Estimated by a model fitted to DFT

With ML-estimated hybrid DFT (HSE06), we obtain for the K-Ga pair (K_{Zr}–Ga_{Zr}) in monoclinic ZrO2 a pairing energy for Ga_{Zr}[−1] + K_{Zr}[−1] → (Ga_{Zr}–K_{Zr})[−2] (isolated defects minus complex) of 1.37 eV.
Calculations on the S-Be pair (S_{Si}–Be_{Si}) in 4H-SiC with surrogate hybrid DFT (HSE06) (remark: shallow levels aren't counted) yield a transition level ε(−1/−2) measured from the VBM of 3.08 eV.
Calculations on the Sc-Ca pair (Sc_{Al}–Ca_{Al}) in α-Al2O3 [R-3c, No. 167] with estimated hybrid DFT (HSE06) yield a pairing energy for Ca_{Al}[+1] + Sc_{Al}[0] → (Ca_{Al}–Sc_{Al})[+1] (isolated defects minus complex) of 0.31 eV.
With surrogate hybrid DFT (HSE06), we obtain for the Ti-Mo pair (Ti_{Hf}–Mo_{Hf}) in monoclinic HfO2 (remark: shallow levels aren't counted) a transition level ε(+1/0) measured from the VBM of 3.26 eV.
Calculations on Si on Ga's site next to interstitial vanadium (V, which isn't a vacancy) in wurtzite GaN [P63mc] with ML-estimated hybrid DFT (HSE06) yield a pairing energy for Si_{Ga}[+1] + vanadium_{i}[+1] → (Si_{Ga}–vanadium_{i})[+2] (isolated defects minus complex) of -0.32 eV.
With ML-predicted hybrid DFT (HSE06), we obtain for the Zr-P pair (Zr_{Ga}–P_{Ga}) in monoclinic Ga2O3 a pairing energy for P_{Ga}[0] + Zr_{Ga}[+1] → (P_{Ga}–Zr_{Ga})[+1] (isolated defects minus complex) of 0.4 eV.
With surrogate hybrid DFT (HSE06), we obtain for the Te-S pair (Te_{O}–S_{O}) in α-quartz GeO2 (remark: shallow levels aren't counted) a transition level ε(+3/+2) measured from the VBM of 0.54 eV.
Calculations on the Na-Be pair (Na_{i}–Be_{i}) in ordered Hf0.5Zr0.5O2 [Pc, No. 7] (an ordered alloy) with ML-predicted hybrid DFT (HSE06) yield a pairing energy for Be_{i}[+2] + Na_{i}[+1] → (Be_{i}–Na_{i})[+3] (isolated defects minus complex) of -0.15 eV.
With ML-predicted hybrid DFT (HSE06), we obtain for the In-Ga pair (In_{Si}–Ga_{N}) in beta-Si3N4 a pairing energy for Ga_{N}[0] + In_{Si}[−1] → (Ga_{N}–In_{Si})[−1] (isolated defects minus complex) of 0.06 eV.